Machine-learning estimates, not calculations

At the surrogate r2SCAN+rVV10 level, R-3m Ca2PI(10-14) on Pnnm In4Te3(010) shows an interfacial work of separation of 0.36 J m⁻².